Task: estimate the ML-r²SCAN result for triclinic TlNi(SO4)Cl (P-1, #2) (remark: without LO-TO splitting).
Answer: highest zone-center phonon 1182 cm-1

Q: What does ML-r²SCAN give for hexagonal Ho3CoGeS7 (P63, #173) (remark: without LO-TO splitting)?
A: The highest zone-center phonon is 415 cm-1.

Q: What does ML-r²SCAN give for triclinic Ba15Ca4SbAs10O4 (P-1, #2) (remark: without LO-TO splitting)?
A: The highest zone-center phonon is 369 cm-1.

Q: What does ML-r2SCAN+rVV10 give for orthorhombic VF5 (Pnma, #62) (remark: without LO-TO splitting)?
A: The highest zone-center phonon is 859 cm-1.